According to ML-r2SCAN+rVV10, Sr3Sn2O5S2 (space group I4/mmm) has an average electron effective mass of 0.27 mₑ.
At the ML-r2SCAN level, amorphous As89Mg11 oxynitride with 27% N (remark: a learned potential made the glass) shows an energy of formation per atom of -1.5 eV per atom.
At the ML-HSE06 level, triclinic N2H8Cs10NaZn6RhF28 (space group P1) shows a predicted E_g of 4.4 eV.
According to ML-r2SCAN+U, HfTa2O4 (space group Fd-3m) (remark: without LO-TO splitting) has a highest optical phonon frequency at Γ of 681 cm-1.